Learned estimates of DFT results for materials that may not exist (not simulated directly):

We ran ML-r2SCAN+rVV10 with HSE06 band edges on the LuNbO4(010) [C2/c]/GaF3(01-12) [R-3c] heterojunction, lattice match 2 and found that its valence band lineup (LuNbO4 measured from GaF3) is 2.76 eV.

When F substituting for S (FS) in Ce2ThPaS8 in I4_1/amd, No. 141 is calculated with ML-HSE06 (remark: further charges may be stable), the (0/+1) donor level above the valence band is 1.10 eV.

When olivine-type Mg2SiO4(100) covered by Cu(111) is calculated with ML-r2SCAN+rVV10 (remark: this method failed a lab check), the ideal work of separation is 0.89 J/m2.

When Li2HfPd2Mg in P4/mmm, No. 123 is calculated with ML-r2SCAN, the ρ(300 K) is 14.8 μΩ·cm.

When Sc6Al2InSn3 in P63/mmc is calculated with ML-r2SCAN, the ρ(300 K) is 46.1 μΩ·cm.

We ran ML-HSE06+SOC on the Si/SiGe (Ge fraction 0.59375) heterojunction grown on Si0.25Ge0.75(001) (remark: this method failed a lab check) and found that its conduction band lineup (Si0.40625Ge0.59375 measured from Si) is 0.53 eV.

When BaPdPt2Ga4 in R-3m is calculated with ML-r2SCAN, the elastic shear modulus is 33.4 GPa.

We ran ML-r2SCAN on Y2Ag3 in I4/mmm, No. 139 and found that its bulk modulus B is 75 GPa.